## Ba3RaLi3MgO9 in Pm-3n
ML-r²SCAN results
universal elastic anisotropy index: 0.190